Estimated by a model fitted to DFT

Crystal	Symmetry	System	Theory	Remark	Transition level above valence band (0/-1) [eV]
tungstenite (tungsten(IV) sulfide)	P6<sub>3</sub>/mmc	complex of Ge at the W position and Si at the W position (Ge<sub>W</sub>–Si<sub>W</sub>)	estimated hybrid DFT (HSE06)	shallow levels aren't counted	0.12